Machine-learning estimates for known or invented materials (not simulated directly):

- Ag6CuF8 (C2/m): ML-HSE06 estimated band-gap energy 1.94 eV
- Pb$_{4}$SBr$_{6}$ (Cm, No. 8): ML-HSE06 estimated band-gap energy 2.94 eV